Surrogate-model predictions

{"compound": "α-GaN", "system": "Li interstitial beside C replacing a Ga atom", "method": "ML-predicted HSE06", "remark": "shallow levels aren't counted", "E_C − ε(+1/0) [eV]": 0.3}